# A fitted model's guesses for real and hypothetical materials

Q: What does ML-HSE06 give for Tl6VBr8 (Fm-3m)?
A: The predicted E_g (direct) is 2.5 eV.

Q: What does ML-HSE06 give for Ba3 O9 Sb2 Sr1 (C2/c)?
A: The predicted E_g (direct) is 5.2 eV.

Task: estimate the ML-r2SCANh result for Cd1 Cu11 Mn3 O1 S15 Si1 (P2/c).
Answer: predicted E_g (direct) 0.8 eV

Q: What does ML-r2SCAN give for GdPtSbO6 (P312)?
A: The predicted E_g (direct) is 2.9 eV.

Task: estimate the ML-HSEsol result for Ba2 Bi1 Ga2 O8 Y1 (P1).
Answer: predicted E_g (direct) 4.5 eV

Task: estimate the ML-HSE06 result for Ga3 O6 Ru1 (P2₁/c).
Answer: predicted E_g (direct) 2.1 eV

Task: estimate the ML-r2SCAN+rVV10 result for Bi2 Ni2 S5 (Cmc2₁).
Answer: predicted E_g (direct) 0.6 eV

Task: estimate the ML-r2SCAN+rVV10 result for C₁₀H₆N₄O₄Se₂ (P2₁/c).
Answer: predicted E_g (direct) 1.3 eV

Task: estimate the ML-HSE06 result for ScInO3 (Ibca).
Answer: predicted E_g (direct) 4.2 eV

Task: estimate the ML-HSE06 result for LiTl2VBr6 (C2/m).
Answer: predicted E_g (direct) 2.6 eV

Q: What does ML-HSE06 give for Cl6 Na1 Tl2 V1 (P4̄b2)?
A: The predicted E_g (direct) is 2.9 eV.

Q: What does ML-r2SCAN give for K1 O2 Pd1 Rb1 S4 (Fmmm)?
A: The predicted E_g (direct) is 1.6 eV.

Q: What does ML-r2SCANh give for In2 N4 W1 (P2₁/c)?
A: The predicted E_g (direct) is 2.7 eV.

Task: estimate the ML-r2SCAN result for Ba3 Hf1 O5 (P4̄n2).
Answer: predicted E_g (direct) 3.4 eV

Q: What does ML-HSE06 give for YScAg2Te2Se2 (C2/c)?
A: The predicted E_g (direct) is 1.6 eV.

Q: What does ML-r2SCAN give for Al1 Ga2 In1 S6 (C2)?
A: The predicted E_g (direct) is 2.4 eV.

Q: What does ML-HSE06 give for Ca1 Pb3 S4 (Cmmm)?
A: The predicted E_g (direct) is 1.0 eV.

Task: estimate the ML-HSE06 result for Na1 O6 Sc1 Se2 (Pnma).
Answer: predicted E_g (direct) 5.6 eV

Q: What does ML-HSE06 give for Cl11 Cs7 I1 Nb1 (R3̄)?
A: The predicted E_g (direct) is 2.4 eV.

Q: What does ML-r2SCANh give for Gd2 O9 Ru3 Y1 (P1)?
A: The predicted E_g (direct) is 1.0 eV.

Q: What does ML-r2SCAN+rVV10 give for C₁₆H₂₀S₂ (P1)?
A: The predicted E_g (direct) is 3.0 eV.

Task: estimate the ML-HSE06 result for C₃₃H₃₄BLiCl₂O₆ (P1).
Answer: predicted E_g (direct) 4.3 eV

Q: What does ML-HSE06 give for Gd1 O6 Sn1 Ta1 (Pna2₁)?
A: The predicted E_g (direct) is 5.4 eV.

Task: estimate the ML-HSE06 result for CrAg2IrS4O16 (P-1).
Answer: predicted E_g (direct) 3.6 eV

Q: What does ML-HSE06 give for Co1 O8 Pa1 Si2 (I4̄m2)?
A: The predicted E_g (direct) is 2.3 eV.

Task: estimate the ML-HSE06 result for Mn1 O3 Sc1 (P6₃cm).
Answer: predicted E_g (direct) 2.7 eV

Q: What does ML-r2SCAN give for Na6CaBr8 (Fm-3m)?
A: The predicted E_g (direct) is 5.2 eV.

Task: estimate the ML-r2SCAN result for BeSnO3 (P63mc).
Answer: predicted E_g (direct) 3.2 eV

Task: estimate the ML-HSE06 result for La3ThZr2RhO12 (P21212).
Answer: predicted E_g (direct) 3.2 eV

Task: estimate the ML-r2SCAN result for Bi2 Mg1 Na2 Nb4 O15 (R3).
Answer: predicted E_g (direct) 3.4 eV

Task: estimate the ML-HSE06 result for RbLi3Fe(C2O4)3 (C2/c).
Answer: predicted E_g (direct) 3.5 eV

Q: What does ML-r2SCAN give for Ag1 As2 O7 Sr1 (P2₁/m)?
A: The predicted E_g (direct) is 0.9 eV.